The (11-20) facet of rhombohedral InSiS3 (space group R-3) (from the bulk band edges) was studied in ML-HSE06, where its ionization potential equals 6.79 eV. Within ML-r2SCAN, the (010) facet of triclinic Al2Ti2O7 (space group P1) (from the bulk band edges) is found to have an ionization potential of 7.57 eV.